Surrogate-model predictions

At the surrogate r2SCAN+rVV10 level, Sc (0001) deposited on Mo2N (101) (anti-anatase structure) (remark: this method has passed no lab check, and failed one on pairs that react) shows a work of separation of 4.4 J m⁻². At the surrogate r2SCAN+rVV10 level, Au(001) on NbC(001) (rock salt structure) (remark: this method has passed no lab check, and failed one on pairs that react) shows a work of separation of 2 J m⁻². According to surrogate r2SCAN+rVV10, hexagonal close-packed Os (10-11) with a cubic NiAl (110) overlayer has a work of separation of 4.7 J m⁻². At the surrogate r2SCAN+rVV10 level, monoclinic HgCdO2 (100) with a cubic V3Ge (100) overlayer (remark: this method failed a lab check: work of separation) shows a work of separation of 3.9 J m⁻². At the surrogate r2SCAN+rVV10 level, Pbam Pb3O4(110) on R-3m KHoS2(0001) shows a work of separation of 0.5 J m⁻². According to surrogate r2SCAN+rVV10, Au (001) deposited on Y2Si2O7 (111) (thortveitite structure) (remark: this method failed a lab check: a work of adhesion's change between two substrates) has a work of separation of 0.7 J m⁻². At the surrogate r2SCAN+rVV10 level, tetragonal SrWO4 (112) with an orthorhombic BaPd (010) overlayer (remark: this method failed a lab check: work of separation) shows a work of separation of 0.6 J m⁻². According to surrogate r2SCAN+rVV10, Ir (001) deposited on MgWO4 (−111) (wolframite structure) (remark: this method failed a lab check: a work of adhesion's change between two substrates) has a work of separation of 1.3 J m⁻². At the surrogate r2SCAN+rVV10 level, orthorhombic InS (010) with a 413 MAX phase AlTi4N3 (0001) overlayer (remark: this method failed a lab check: work of separation) shows a work of separation of 3.9 J m⁻². At the surrogate r2SCAN+rVV10 level, TaN (10-10) [P-62m] with an orthorhombic TiGe2 (010) overlayer shows a work of separation of 3.1 J m⁻². At the surrogate r2SCAN+rVV10 level, Pm-3m CuAu3(111) on P-62m Pt2Ge(11-21) shows a work of separation of 2.5 J m⁻². At the surrogate r2SCAN+rVV10 level, cubic VH2 (111) with a tetragonal NbAs (001) overlayer shows a work of separation of 3.1 J m⁻².